Neural-network predictions for materials that may not exist:

amorphous (SiO$_2$)$_{0.92}$(BaO)$_{0.08}$ was studied in ML-r²SCAN (remark: a learned potential made the glass), where its static dielectric constant equals 4.8. Within ML-r²SCAN, Pb$_2$(OH)$_2$BrCl (No. 8) is found to have an ε$_∞$ of 4.5.